These calculated values have been blurred a little, so none is exact

approximate HSE06 predicts that F on O's site next to interstitial H in θ-Al2O3 has a reaction energy gain for F_O(+1) + H_i(-1) → F_O–H_i(0) of 1.44 eV.

approximate HSE06 gives the Sn_In-Zn_Ga complex in In0.5Ga0.5As, with In and Ga in alternate (001) planes (the real alloy is mostly random) a binding energy with pair and constituents neutral of 0.27 eV.

approximate HSE06 gives an Al_Zn substitution next to Al in place of one Zn atom in zinc-blende ZnS a binding energy with pair and constituents neutral of 0.02 eV.

approximate HSE06 gives N on O's site next to a vacancy of O in monoclinic HfO2 a binding energy (positive if they attract) (N_O(-1) + v_O(+1) → N_O–v_O(0)) of 0.46 eV.

approximate HSE06 gives a single In vacancy paired with Si occupying one Ga site at nearest-neighbour distance in crystalline InGaZnO4, with Ga and Zn ordered in rows (remark: Si_Ga–v_In can rearrange into a lower defect) a binding energy (positive if they attract) (Fermi level at mid-gap) of 0.93 eV.

approximate HSE06 gives the first-neighbour pair formed by a vacancy on the O sublattice and N at a site normally held by O in hexagonal La2O3 (remark: a level of N_O–v_O may be missing) a binding energy for E_F pinned at the conduction band's bottom of 0 eV.

approximate HSE06 gives the O_i defect paired with P on the Ge sublattice at nearest-neighbour distance in diamond-cubic Ge (Fd-3m) an equilibrium binding energy at mid-gap of 0.44 eV.

approximate HSE06 gives an indium atom occupying a gallium site next to a vacancy on the arsenic site in zinc-blende GaAs (remark: v_As can rearrange into a lower defect) a binding energy (attraction positive) for In_Ga(0) + v_As(-1) + e⁻ → In_Ga–v_As(-2) of 0.66 eV.

approximate HSE06 predicts that a nearest-neighbor pair of a fluorine interstitial and carbon substituting for silicon in 4H-SiC (remark: the host may rearrange around C_Si–F_i(0); C_Si–F_i can rearrange into a lower defect) has a binding energy (positive if they attract) (between neutral defects) of 1.08 eV.

approximate HSE06 gives one Mg atom in place of a host Zr atom next to Ti substituting for Zr in monoclinic ZrO2 (P21/c) (remark: the host may rearrange around Mg_Zr–Ti_Zr(+1); the host may rearrange around Mg_Zr(+1)) a binding energy (positive if they attract) (Mg_Zr(+1) + Ti_Zr(0) → Mg_Zr–Ti_Zr(+1)) of -0.12 eV.

approximate HSE06 gives the Mn_Ga-Si_Ga pair in wurtzite GaN (P63mc) a binding energy (positive if they attract) (Mn_Ga(+1) + Si_Ga(+1) → Mn_Ga–Si_Ga(+2)) of -0.29 eV.

approximate HSE06 predicts that C on Si's site next to Ge on Si's site in β-Si3N4 (remark: the host may rearrange around C_Si–Ge_Si(-4); some electrons of C_Si–Ge_Si(-4) may be the host's own; C_Si–Ge_Si(-4) may not be converged) has an energy gain upon C_Si(-2) + Ge_Si(-2) → C_Si–Ge_Si(-4) of -0.26 eV.

approximate HSE06 gives one Mo atom in place of a host W atom with C at a site normally held by S as its nearest neighbour in bulk 2H-WS2 an energy released by the reaction C_S(0) + Mo_W(0) → C_S–Mo_W(0) of -0.31 eV.

approximate HSE06 predicts that Mg substituting for Ti as a nearest neighbour of the O vacancy in anatase TiO2 has a binding energy of the 0 complex of 0.61 eV.

approximate HSE06 gives the nearest-neighbour pair of the Ge-on-Y substitution and the V_O defect in bixbyite Y2O3 a neutral-state association energy of 2.1 eV.

approximate HSE06 predicts that the 1NN complex of substitutional Mg on the B site with the Mg_B substitutional defect in zinc-blende BN has a complex binding energy, Mg_B(-1) + Mg_B(-1) → Mg_B–Mg_B(-2) of -0.83 eV.

approximate HSE06 predicts that a complex of As in place of one C atom and O in place of one C atom in diamond (C) (remark: As_C–O_C(0) has rearranged away from the named sites) has a binding energy in the neutral charge state of 5 eV.

approximate HSE06 gives a vacancy left by a missing Al atom and a vacancy left by a missing O atom on neighbouring sites in rhombohedral LaAlO3 (remark: the host may rearrange around v_Al–v_O(+2)) a pair binding energy at total charge +2 of 1.54 eV.

approximate HSE06 gives Ga on In's site next to Hf on In's site in bixbyite In2O3 a binding energy for all-neutral constituents of 0.46 eV.

approximate HSE06 gives O on Se's site next to a vacancy of Se in 2H-WSe2 (P63/mmc) a binding energy (positive if they attract) (O_Se(0) + v_Se(0) → O_Se–v_Se(0)) of 0.16 eV.

approximate HSE06 predicts that carbon at a silicon site paired with a cobalt interstitial in silicon has a defect-pair binding energy for C_Si(0) + Co_i(+1) → C_Si–Co_i(+1) of -0.19 eV.

approximate HSE06 predicts that Hf on Ga's site next to a vacancy of Ga in β-Ga2O3 (C2/m) (remark: Hf_Ga–v_Ga can rearrange into a lower defect; v_Ga can rearrange into a lower defect) has a binding energy (positive if they attract) (Hf_Ga(+1) + v_Ga(-1) → Hf_Ga–v_Ga(0)) of 1.31 eV.

approximate HSE06 gives aluminum on the zirconium site next to tungsten at a hafnium site in HfZrO4 (Pc) (an ordered alloy) a binding energy of the pair in charge state +1 of 1.04 eV.

approximate HSE06 gives the As_Si-Mg_Si pair in alpha-quartz SiO2 (P3221) (remark: the host may rearrange around As_Si–Mg_Si(+1); the host may rearrange around Mg_Si(0)) a binding energy (positive if they attract) (As_Si(+1) + Mg_Si(0) → As_Si–Mg_Si(+1)) of 0.75 eV.